Within ML-r2SCAN with HSE06 band edges, Mg on Al's site in Ca4Al6O13 [I-43m] (in the growth that favours it most) (remark: further charges may be stable) is found to have a ΔHf (EF = E_VBM + Eg/2) of 1.01 eV.
Within ML-r2SCAN with HSE06 band edges, Si_Al in strontium aluminate (SrAl₂O₄) [P6₃, #173] (optimal growth conditions for forming the defect) (remark: further charges may be stable) is found to have a ΔHf (EF = E_VBM + Eg/2) of -1.09 eV.
Si on Ge's site in GeSe2 [I-42d] (in the growth that favours it most) was studied in ML-r2SCAN+rVV10 with HSE06 band edges (remark: further charges may be stable), where its ΔHf (EF = E_VBM + Eg/2) equals 0.03 eV.
Within ML-r2SCAN with HSE06 band edges, N_O in Ba₃Te₂O₉ [P6₃/mmc, #194] (optimal growth conditions for forming the defect) (remark: further charges may be stable) is found to have a ΔHf (EF = E_VBM + Eg/2) of 4.26 eV.
Within ML-r2SCAN with HSE06 band edges, N_O in Na₁₄Cd₂O₉ [P-3, #147] (optimal growth conditions for forming the defect) (remark: further charges may be stable) is found to have a ΔHf (EF = E_VBM + Eg/2) of 3.19 eV.
Within ML-r2SCAN+rVV10 with HSE06 band edges, V_Al in Al₂GeTe [P-3m1, #164] (optimal growth conditions for forming the defect) (remark: further charges may be stable) is found to have a ΔHf (EF = E_VBM + Eg/2) of 1.70 eV.
S_O in CaGeO₄ [P1, #1] (optimal growth conditions for forming the defect) was studied in ML-r2SCAN with HSE06 band edges (remark: further charges may be stable), where its ΔHf (EF = E_VBM + Eg/2) equals 2.82 eV.
Mg_Cu in CaCuAs [P6₃/mmc, #194] (optimal growth conditions for forming the defect) was studied in ML-r2SCAN with HSE06 band edges (remark: further charges may be stable), where its ΔHf (EF = E_VBM + Eg/2) equals 1.51 eV.
Teᵢ in Al₂TeSe₂ [I4₁md, #109] (optimal growth conditions for forming the defect) was studied in ML-r2SCAN+rVV10 with HSE06 band edges (remark: further charges may be stable), where its ΔHf (EF = E_VBM + Eg/2) equals 1.20 eV.
Geᵢ in Al₂GeO₅ [P-1, #2] (optimal growth conditions for forming the defect) was studied in ML-r2SCAN with HSE06 band edges (remark: further charges may be stable), where its ΔHf (EF = E_VBM + Eg/2) equals 5.57 eV.
V_S in CaLaGa₃S₇ [P2₁, #4] (optimal growth conditions for forming the defect) was studied in ML-r2SCAN with HSE06 band edges (remark: further charges may be stable), where its ΔHf (EF = E_VBM + Eg/2) equals 1.27 eV.
Within ML-r2SCAN+rVV10 with HSE06 band edges, B_S in bismuth thiophosphate (BiPS₄) [Ibca, #73] (optimal growth conditions for forming the defect) (remark: further charges may be stable) is found to have a ΔHf (EF = E_VBM + Eg/2) of 2.24 eV.
Within an ML model of the study of a defect (r2SCAN+rVV10, against HSE06's band edges), interstitial H in Hg2CdTe2S [Cmc21] (remark: further charges may be stable) is found to have a defect formation energy for a midgap Fermi level, minimized over the allowed atomic chemical potentials of 1.00 eV.
Within ML-r2SCAN with HSE06 band edges, La_Ba in BaHfN₂ [P4/nmm, #129] (optimal growth conditions for forming the defect) (remark: further charges may be stable) is found to have a ΔHf (EF = E_VBM + Eg/2) of -0.70 eV.
Within ML-r2SCAN with HSE06 band edges, Oᵢ in SrPd₂O₂ [I4₁/amd, #141] (optimal growth conditions for forming the defect) (remark: further charges may be stable) is found to have a ΔHf (EF = E_VBM + Eg/2) of 1.38 eV.
Within ML-r2SCAN with HSE06 band edges, Sm_Sr in Sr₂NbN₃ [P3m1, #156] (optimal growth conditions for forming the defect) (remark: further charges may be stable) is found to have a ΔHf (EF = E_VBM + Eg/2) of -0.42 eV.
Hᵢ in ZnMgGe₂As₄ [I-4, #82] was studied in an ML model of the study of a defect (r2SCAN, against HSE06's band edges) (remark: further charges may be stable), where its defect formation energy for a midgap Fermi level, minimized over the allowed atomic chemical potentials equals 1.61 eV.
Interstitial Ge in Cd4TeSe3 [R3m] (in the growth that favours it most) was studied in ML-r2SCAN+rVV10 with HSE06 band edges (remark: further charges may be stable), where its ΔHf (EF = E_VBM + Eg/2) equals 1.93 eV.
Within ML-r2SCAN with HSE06 band edges, Seᵢ in Sc₂TeSe₂ [C2/m, #12] (optimal growth conditions for forming the defect) (remark: further charges may be stable) is found to have a ΔHf (EF = E_VBM + Eg/2) of 1.84 eV.
Zn on P's site in Au3SnP7 [P21/m] (in the growth that favours it most) was studied in ML-r2SCAN with HSE06 band edges (remark: further charges may be stable), where its ΔHf (EF = E_VBM + Eg/2) equals 1.04 eV.
Al_Si in orthorhombic calcium silicon nitride (optimal growth conditions for forming the defect) was studied in ML-r2SCAN with HSE06 band edges (remark: further charges may be stable), where its ΔHf (EF = E_VBM + Eg/2) equals 0.21 eV.
Within an ML model of the study of a defect (r2SCAN, against HSE06's band edges), Hᵢ in Zn₂GeO₃ [Pna2₁, #33] (remark: further charges may be stable) is found to have a defect formation energy for a midgap Fermi level, minimized over the allowed atomic chemical potentials of 1.11 eV.
Be_Ga in InGa₂As₃ [Cc, #9] was studied in an ML model of the study of a defect (r2SCAN+rVV10, against HSE06's band edges) (remark: further charges may be stable), where its defect formation energy for a midgap Fermi level, minimized over the allowed atomic chemical potentials equals 0.15 eV.
N_O in K₂Zn(H₂P₂O₇)₂·2H₂O [P-1, #2] (optimal growth conditions for forming the defect) was studied in ML-r2SCAN with HSE06 band edges (remark: further charges may be stable), where its ΔHf (EF = E_VBM + Eg/2) equals 2.82 eV.
F_O in PrOF [P4/nmm, #129] (optimal growth conditions for forming the defect) was studied in ML-r2SCAN+rVV10 with HSE06 band edges (remark: further charges may be stable), where its ΔHf (EF = E_VBM + Eg/2) equals -1.29 eV.
A vanadium-for-tantalum substitution in Li₇TaO₆ [R3, #146] (optimal growth conditions for forming the defect) was studied in ML-r2SCAN with HSE06 band edges (remark: further charges may be stable), where its ΔHf (EF = E_VBM + Eg/2) equals 0.75 eV.
Within ML-r2SCAN+rVV10 with HSE06 band edges, Se vacancy in AgKCdSnSe4 [I-4] (in the growth that favours it most) (remark: further charges may be stable) is found to have a ΔHf (EF = E_VBM + Eg/2) of 1.50 eV.
Within ML-r2SCAN+rVV10 with HSE06 band edges, Co_Zn in Cd₂ZnTe₂Se [Cmc2₁, #36] (optimal growth conditions for forming the defect) (remark: further charges may be stable) is found to have a ΔHf (EF = E_VBM + Eg/2) of 0.29 eV.
Within an ML model of the study of a defect (r2SCAN+rVV10, against HSE06's band edges), Hᵢ in Li₂SiSe₃ [Cc, #9] (remark: further charges may be stable) is found to have a defect formation energy for a midgap Fermi level, minimized over the allowed atomic chemical potentials of 1.64 eV.
Within ML-r2SCAN with HSE06 band edges, V_S in Mg₅Se₄S [Immm, #71] (optimal growth conditions for forming the defect) (remark: further charges may be stable) is found to have a ΔHf (EF = E_VBM + Eg/2) of -0.02 eV.
V_Zn in SrMg₈Hg₃Zn₄S₁₆ [I-4m2, #119] (optimal growth conditions for forming the defect) was studied in ML-r2SCAN+rVV10 with HSE06 band edges (remark: further charges may be stable), where its ΔHf (EF = E_VBM + Eg/2) equals 1.86 eV.
Er_Zr in Rb₂ZrAs₂ [P2₁, #4] was studied in an ML model of the study of a defect (r2SCAN+rVV10, against HSE06's band edges, with one trapped carrier's self-interaction removed) (remark: further charges may be stable), where its defect formation energy for a midgap Fermi level, minimized over the allowed atomic chemical potentials equals 0.61 eV.